Estimated by a model fitted to DFT

ZnS (space group F-43m), Mo migration by the interstitial mechanism, zinc-blende, charge +2 by ML-estimated r²SCAN => migration barrier 1.07 eV
corundum alumina, oxygen-vacancy-assisted migration of oxygen-site tellurium, doubly positive by estimated r²SCAN => migration barrier 3.1 eV
BN (space group F-43m), Be migration by the interstitial mechanism, zinc-blende, charge +2 by estimated HSE => migration barrier 1.59 eV
orthorhombic disilicon dinitride oxide, diffusion of interstitial germanium, doubly negative by surrogate HSE => migration barrier 1.02 eV
Si (space group Fd-3m), Au migration by the interstitial mechanism, diamond-cubic, charge 0 by ML-r²SCAN => migration barrier 0.29 eV
zinc oxide, diffusion of interstitial nitrogen, triply positive by ML-estimated r²SCAN => migration barrier 1.34 eV
ordered ferroelectric Hf0.5Zr0.5O2, diffusion of interstitial manganese, singly positive by estimated r²SCAN => migration barrier 2.04 eV
bulk 2H-tungsten diselenide, diffusion of interstitial palladium, singly positive by estimated r²SCAN => migration barrier 0.79 eV
Cu2O (space group Pn-3m), Mo migration by the interstitial mechanism, cuprite, charge +2 by estimated r²SCAN => migration barrier 1.07 eV
germanium, diffusion of interstitial chromium, doubly positive by ML-r²SCAN => migration barrier 0.52 eV
β-silicon nitride, nitrogen-vacancy-assisted migration of nitrogen-site selenium, doubly positive by surrogate r²SCAN => migration barrier 5.05 eV
4H-silicon carbide, silicon-vacancy-assisted migration of silicon-site zirconium, doubly negative by ML-estimated r²SCAN => migration barrier 3.58 eV